ML-r2SCAN meta-GGA gives a-Hf₁₆.₈Zr₁₀.₄Al₈.₆O₅₇.₇N₆.₄ (remark: a learned potential made the glass) a static dielectric constant ε_0 of 19.3.
ML-r2SCAN+U gives MnGeF₆ (P2₁/c, no. 14) a CBM effective mass of 0.61 m_e.
ML-r2SCAN+rVV10 predicts that Ni₃AlAs₃ (P3m1, no. 156) has an estimated bandgap of 0.00 eV.
ML-r2SCAN+rVV10 gives amorphous germanium-tellurium-selenium (38 at.% Ge, 18 at.% Te and 44 at.% Se) (remark: a learned potential made the glass) a mass density of 4.70 g/cm3.